ML estimates for materials that may not exist (not simulated directly)

Formula	Method	Interfacial energy γ [J/m^2]
WRh₃–Ge(110) interface	ML-DFT-r2SCAN	0.3
TaGe₂–GaN(0001̄) interface	ML-DFT-r2SCAN	1.9
VNi2 on AlSb(110)	ML-DFT-r2SCAN	0.6
ScCu₂Ga–InAs(001) interface	ML-DFT-r2SCAN	-0.1
NbC–ZnSe(001) interface	ML-DFT-r2SCAN	0.6
Pt2Ga3 on AlGaAs2(001)	ML-DFT-r2SCAN	0.9
TiNi on ZnSe(110)	ML-DFT-r2SCAN	0.2
ZrVSi on CdZnTe2(110)	ML-DFT-r2SCAN	0.6
CaSi2 on 4H-SiC(0001)	ML-DFT-r2SCAN	1.5
NbAu₂–6H-SiC(0001̄) interface	ML-DFT-r2SCAN	1.8
RhAs–Si(001) interface	ML-DFT-r2SCAN	0.2
HfRu on GaAs(110)	ML-DFT-r2SCAN	1.0
VN–Ge(111) interface	ML-DFT-r2SCAN	0.9
TaRu–Ga₂AsSb(001) interface	ML-DFT-r2SCAN	0.5
Ti₂Pd–Ge(001) interface	ML-DFT-r2SCAN	0.2
VPd₂–InAs(001) interface	ML-DFT-r2SCAN	0.4